Estimated by a model fitted to DFT

P3121 AlPO4(0001) on P63/mmc AgCoO2(0001); surrogate r²SCAN+rVV10; work of separation 1.23 J/m²
orthorhombic Sr2PdO3 (001) grown on rhombohedral RbSmS2 (0001); surrogate r²SCAN+rVV10; work of separation 0.28 J/m²
cubic RuAl (100) grown on rhombohedral Sr2NI (10-14); surrogate r²SCAN+rVV10 (remark: this method failed a lab check: work of separation); work of separation 2.06 J/m²
body-centered cubic K (100) grown on body-centered cubic Mo (110); surrogate r²SCAN+rVV10; work of separation 1.02 J/m²